| crystal | symmetry | case | theory | remark | result |
|---|---|---|---|---|---|
| triclinic AmC2LiO6 | P-1, #2 | - | ML-r²SCAN | - | shear modulus of elasticity 33.7 GPa |
| hexagonal AuS | P6_3/mmc, #194 | (11-24)-oriented surface | ML-r2SCAN+rVV10 | - | workfunction 5.49 eV |
| hexagonal Cl3NaNi | P6_3/mmc, #194 | (20-23)-oriented surface, from the bulk band edges | ML-HSE | - | IP 8.00 eV |
| SiO2/HfO2 (amorphous, oxide dipole layer with La/Sc = 50/50) | - | - | ML-r²SCAN | a learned potential made the glass; this method failed a lab check; the HfO2 is largely crystalline | ΔVT -0.418 V |
| tetragonal O4TiTl4 | I-4, #82 | (110)-oriented surface | ML-r2SCAN+rVV10 | - | IP 5.11 eV |
| tetragonal As2AuCl12 | P4/mmm, #123 | - | ML-r2SCAN+rVV10 | - | shear modulus of elasticity 5.5 GPa |
| InV3O6 | C2/m | - | ML-HSE | - | predicted VBM–CBM gap 2.24 eV |
| tetragonal MgPrSb | P4/nmm, #129 | (001)-oriented surface | ML-r²SCAN | - | workfunction 2.55 eV |
| orthorhombic B3FMg5O9 | Pnma, #62 | N incorporated on the F sublattice (N_{F}) | ML-r2SCAN with HSE06 band edges | further charges may be stable | (1+/0) thermodynamic transition level above the valence band edge 1.01 eV |
| Al2Pd3 | Cmcm | - | ML-r²SCAN | - | ħω_p 5.71 eV |
| amorphous lanthanum silicon tantalum oxide (La0.62Si0.34Ta0.04O1.71) | - | - | an ML model of a learned potential | - | volumetric mass density 5.29 g/cm^3 |
| interface of In0.1875Al0.8125As with In0.25Al0.75As, pseudomorphic on GaSb(110) | - | - | ML-HSE06 with spin–orbit coupling | this method failed a lab check | conduction band offset of In0.25Al0.75As with respect to In0.1875Al0.8125As -0.03 eV |
| triclinic C4H6LiN3O6 | P-1, #2 | Li vacancy (V_{Li}) diffusion, ion charge: 3, path: the easiest | ML-r2SCAN on a learned potential's paths | - | activation barrier for hopping 0.86 eV |
| Cd in Ta at 850 K | - | - | ML-r²SCAN | - | Gibbs energy of GB segregation -0.41 eV |
| a-Se-Te-Ge (25 at.% Te and 18 at.% Ge, balance Se) | - | - | ML-r2SCAN+rVV10 | a learned potential made the glass | formation energy -0.06 eV per atom |
| melt-quenched amorphous 77.3ZrO₂·17.2La₂O₃·5.5Y₂O₃ | - | - | ML-r2SCAN+rVV10 | a learned potential made the glass | volumetric mass density 5.69 g/cm^3 |